Surrogate-model predictions

Calculations on the PtCoO₂(112̄0)/Na(110) interface with ML-r2SCAN+rVV10 yield a work per unit area to separate the interface into two free surfaces of 1.65 J/m^2.
With ML-r2SCAN+rVV10, we obtain for the PdGe(011)/Tl(101̄0) interface a work per unit area to separate the interface into two free surfaces of 1.48 J/m^2.
Calculations on Cmcm ScGe2(010) on Cmcm MgTi2O5(001) with ML-r2SCAN+rVV10 (remark: this method failed a lab check: work of separation) yield a work per unit area to separate the interface into two free surfaces of 1.56 J/m^2.
With ML-r2SCAN+rVV10, we obtain for P-421c Pd4Se(001) on P-6m2 MoC(10-10) a work per unit area to separate the interface into two free surfaces of 3.67 J/m^2.
Calculations on P63/mmc PtSn(10-10) on P63mc MoN(10-10) with ML-r2SCAN+rVV10 yield a work per unit area to separate the interface into two free surfaces of 1.74 J/m^2.
With ML-r2SCAN+rVV10, we obtain for the SrIn₂P₂(0001)/PbF₂(111) interface a work per unit area to separate the interface into two free surfaces of 0.48 J/m^2.
With ML-r2SCAN+rVV10, we obtain for the NbRh₃(110)/ZrTe₃(101̄) interface a work per unit area to separate the interface into two free surfaces of 2.77 J/m^2.
With ML-r2SCAN+rVV10, we obtain for the Fe(100)/V₂B₃(111) interface a work per unit area to separate the interface into two free surfaces of 3.95 J/m^2.